Predictions of a model fitted to DFT (not first-principles results)

ML-r2SCAN run on amorphous Si65Al20La15 oxide (remark: a learned potential made the glass) finished: static relative permittivity = 7.08